Estimated by a model fitted to DFT

zinc-blende InP, N on P's site next to Ti on In's site
functional: estimated HSE06
remark: shallow levels aren't counted
transition level above valence band (+1/0): 0.81 eV

diamond-cubic Ge (Fd-3m), Ga on Ge's site next to interstitial Mn
functional: surrogate HSE06
remark: shallow levels aren't counted
ε(+1/0) − E_V: 0.55 eV

HfZrO4 (Pc), Re on Hf's site next to Y on Hf's site, an ordered alloy
functional: surrogate HSE06
remark: shallow levels aren't counted
transition level above valence band (+2/+1): 2.48 eV

beta-Ga2O3 (C2/m), Be on Ga's site next to K on Ga's site
functional: ML-predicted HSE06
remark: shallow levels aren't counted
position of the -2/-3 level above the VBM: 2.46 eV

monoclinic HfO2, nearest-neighbor pair of Si in place of one Hf atom and a Ni atom occupying a Hf site
functional: ML-estimated HSE06
remark: shallow levels aren't counted
-4/-5 charge-state transition energy above the VBM: 5.61 eV

w-AlN, substitutional Ge on the Al site paired with the Sb-on-Al substitution at nearest-neighbour distance
functional: ML-predicted HSE06
remark: shallow levels aren't counted
ε(+1/-1) referenced to the valence band edge: 4.42 eV

α-quartz SiO2 (P3221), Hf on Si's site next to Lu on Si's site
functional: ML-predicted HSE06
remark: shallow levels aren't counted
location of ε(0/-1) above the valence band edge: 2.4 eV

tetragonal SrTiO3, nearest-neighbour pair of the Hf-on-Sr substitution and an extra N atom between lattice sites
functional: ML-estimated HSE06
remark: shallow levels aren't counted
transition level above valence band (+3/+2): 1.88 eV

anatase TiO2, Te_O-Li_i complex
functional: ML-predicted HSE06
remark: shallow levels aren't counted
+3/+1 ionization level above the VBM: 1.96 eV

α-Al2O3, nearest-neighbour pair of the Cu interstitial and the O monovacancy
functional: surrogate HSE06
remark: shallow levels aren't counted
+4/+3 ionization level above the VBM: 1.54 eV

zinc-blende GaAs (F-43m), extra H atom between lattice sites next to a single Be atom replacing Ga
functional: estimated HSE06
remark: shallow levels aren't counted
transition level above valence band (0/-2): 1.34 eV

4H-SiC (P63mc), complex of Cl at an interstitial site and the C interstitial at nearest-neighbour separation
functional: estimated HSE06
remark: shallow levels aren't counted
(+1/0) level measured from the valence band maximum: 2.01 eV

silicon, Sb replacing a Si atom next to a Fe_i interstitial
functional: surrogate HSE06
remark: shallow levels aren't counted
transition level above valence band (+2/+1): 0.34 eV

zinc-blende SiGe (F-43m), V_Ge-K_i complex, an ordered alloy
functional: surrogate HSE06
remark: shallow levels aren't counted
transition level above valence band (+1/0): 0.13 eV

hexagonal La2O3, Ga substituting for La immediately neighbouring one N atom in place of a host O atom
functional: ML-predicted HSE06
remark: shallow levels aren't counted
transition level above valence band (+5/+4): 1.32 eV

monoclinic ZrO2, C_O-Mn_i pair
functional: surrogate HSE06
remark: shallow levels aren't counted
transition level above valence band (0/-1): 3.29 eV

wurtzite GaN (P63mc), S on N's site next to interstitial Fe
functional: ML-HSE06
remark: shallow levels aren't counted
position of the +2/+1 level above the VBM: 1.95 eV

rutile GeO2, one Mg atom in place of a host Ge atom and interstitial Li side by side
functional: ML-estimated HSE06
remark: shallow levels aren't counted
transition level above valence band (0/-1): 0.75 eV

InGaZnO4 (P2/m), complex of aluminum on the indium site and a N_O substitution, an ordered alloy
functional: estimated HSE06
remark: shallow levels aren't counted
transition level above valence band (+4/0): 1.21 eV

bixbyite Y2O3, one F atom in place of a host O atom with the I_O substitutional defect as its nearest neighbour
functional: estimated HSE06
remark: shallow levels aren't counted
+2/0 level relative to the VBM: 4.37 eV

c-BN, complex of the Ba_B substitutional defect and the In-on-B substitution at nearest-neighbour separation
functional: ML-predicted HSE06
remark: shallow levels aren't counted
position of the +2/+1 level above the VBM: 0.07 eV

bulk 2H-MoS2, Mn at a site normally held by Mo directly beside substitutional Ta on the Mo site
functional: ML-estimated HSE06
remark: shallow levels aren't counted
energy of the -1/-2 transition above the valence band top: 1.36 eV

beta-Si3N4 (P63/m), one Nb atom in place of a host Si atom next to the O_i defect
functional: surrogate HSE06
remark: shallow levels aren't counted
thermodynamic charge transition level (-1/-2) from the valence band: 4.62 eV

zinc-blende CdTe, nearest-neighbor pair of silicon at a cadmium site and a Ga_Cd substitution
functional: estimated HSE06
remark: shallow levels aren't counted
transition level above valence band (+3/+1): 1.04 eV